Values estimated by a neural network for known or invented materials.

With ML-r2SCAN, we obtain for CaY<sub>2</sub>SnO<sub>6</sub> [R3] a K<sub>0</sub> of 139 GPa. Calculations on arsenic substituting for sulfur in orthorhombic perovskite BaHfS<sub>3</sub> (in the growth that favours it most) with ML-r2SCAN with HSE06 band edges (remark: further charges may be stable) yield a formation energy (E<sub>F</sub> = E<sub>g</sub>/2) of 1.23 eV. Calculations on Ca<sub>5</sub>Au<sub>2</sub>Cd [I4/mcm] with ML-r2SCAN yield a ħω_p of 2.95 eV. Calculations on Mg<sub>5</sub>TeBi<sub>2</sub> [C2/c] with ML-r2SCAN+rVV10 yield an E<sub>form</sub> of -0.32 eV/atom. With ML-BEEF-vdW, on RPBE's structures, we obtain for the (100) surface of HgSe2 [Pbca] a BEEF-vdW oxygen adsorption energy E<sub>ads</sub> of 1.89 eV. Calculations on FrTl<sub>3</sub>Cr<sub>4</sub>Pb<sub>4</sub>Cl<sub>24</sub> [P2<sub>1</sub>/m] with ML-r2SCAN+U+rVV10 yield an E<sub>form</sub> of -1.40 eV/atom. Calculations on MoAl5 on Si(110) with ML-r2SCAN yield an interface energy E<sub>int</sub> of 1.14 J m⁻². Calculations on fcc Ag(100) on trigonal CaCd<sub>2</sub>P<sub>2</sub>(0001) with ML-r2SCAN+rVV10 with HSE06 band edges (remark: this method failed a lab check) yield a barrier height Φ<sub>Bn</sub> of 0.98 eV. Calculations on NiO₆TeTi [P4₂nm] with ML-HSE06 yield an ε<sub>inf</sub> of 4.69. With ML-HSE06+SOC, we obtain for ZnS0.4375Te0.5625/In0.75Al0.25As0.4375P0.5625 on Si0.75Ge0.25(001) (remark: this method failed a lab check) a conduction band offset (In<sub>0.75</sub>Al<sub>0.25</sub>As<sub>0.4375</sub>P<sub>0.5625</sub> relative to ZnS<sub>0.4375</sub>Te<sub>0.5625</sub>) of -0.39 eV. With ML-DD-RSH-CAM, we obtain for the indium vacancy in In<sub>4</sub>SnSe<sub>4</sub> [Pa-3] (remark: further charges may be stable) an ε(+1/0) − E<sub>v</sub> of 0.61 eV. Calculations on Ir(111) on top of LaInO<sub>3</sub>(010) with ML-r2SCAN+rVV10 with HSE06 band edges yield a barrier height Φ<sub>Bn</sub> of 2.16 eV. With ML-PBEsol, we obtain for the (112) surface of CoNiRh<sub>2</sub> [I-4m2] a γ<sub>surf</sub> of 2.38 J m⁻². Calculations on the (001) surface of Sr<sub>4</sub>As<sub>2</sub>Te [Pnma] with ML-r2SCAN+rVV10 yield an E<sub>vac</sub> − E<sub>VBM</sub> of 3.12 eV. With ML-r2SCAN+rVV10, we obtain for cubic ThN(100) on top of cubic SrTiO<sub>3</sub>(110) (remark: this method failed a lab check) a W<sub>sep</sub> of 1.87 J m⁻². Calculations on BaGeF<sub>6</sub> [R-3] with ML-r2SCAN yield an E<sub>form</sub> of -3.36 eV/atom. With ML-r2SCAN+rVV10, we obtain for Ba2SrH6 [R-3m] an E<sub>form</sub> of -0.62 eV/atom. With ML-r2SCAN, we obtain for Ti<sub>3</sub>Pd<sub>2</sub>Al [Cmmm] an E<sub>form</sub> of -0.54 eV/atom. Calculations on the SrSnO<sub>3</sub>/KTa<sub>x</sub>Nb<sub>1−x</sub>O<sub>3</sub> (x = 0.25) heterojunction, pseudomorphic on Sr<sub>0.5</sub>Ca<sub>0.5</sub>HfO<sub>3</sub>(001) with an ML model of a dielectric-dependent hybrid+SOC (remark: this method failed a lab check) yield a conduction band offset (KTa<sub>0.25</sub>Nb<sub>0.75</sub>O<sub>3</sub> relative to SrSnO<sub>3</sub>) of -0.67 eV. With ML-HSE06+SOC, we obtain for the GaAs<sub>1−x</sub>P<sub>x</sub> (x = 0.625)/GaAs<sub>1−x</sub>P<sub>x</sub> (x = 0.125) heterojunction, pseudomorphic on In<sub>0.125</sub>Al<sub>0.875</sub>P(001) (remark: this method failed a lab check) a valence band offset (GaAs<sub>0.375</sub>P<sub>0.625</sub> relative to GaAs<sub>0.875</sub>P<sub>0.125</sub>) of -0.33 eV. Calculations on the (221) surface of Sm3AgN [Pm-3m] with ML-r2SCAN yield a ΔE_NH<sub>3</sub>* (r2SCAN) of -1.00 eV. With ML-r2SCAN+rVV10 with HSE06 band edges, we obtain for potassium on the arsenic site in K<sub>7</sub>Mg<sub>8</sub>AgAs<sub>4</sub>P<sub>4</sub> [R3] (in the growth that favours it most) (remark: further charges may be stable) a formation energy (E<sub>F</sub> = E<sub>g</sub>/2) of 2.94 eV. With ML-r2SCAN, we obtain for Zn<sub>2</sub>MoO<sub>5</sub> [C2/m] an average linear thermal expansivity at T = 300 K of 9.7 ppm/°C. Calculations on the (01-18) surface of CsZr<sub>2</sub>O<sub>2</sub> [R-3m] with ML-r2SCAN yield an electron work function of 2.15 eV.